| crystal | symmetry | system | method | constant-volume heat capacity [MJ/(m³ K)] |
|---|---|---|---|---|
| monoclinic K2MnGa6Cl18 (potassium manganese gallium chloride) | C2, #5 | 300 K | ML-r2SCAN+U | 1.4 |